A fitted model's guesses for real and hypothetical materials (not first-principles results)

At the ML-r²SCAN+rVV10 with HSE06 band edges level, I4/mcm Ba$_3$SiO$_5$(112) grown on I$\bar{4}$3m Li$_3$NbO$_4$(100) shows a barrier height for holes going from Ba$_3$SiO$_5$ to Li$_3$NbO$_4$ of 2.1 eV.